SrEuAg2S2F2 (space group P4mm) was studied in ML-r²SCAN, where its visible light transmittance of a 10 nm film equals 86 %.
Within ML-r²SCAN, NdAs3O9 (space group Cc) is found to have a C12 of 27 GPa.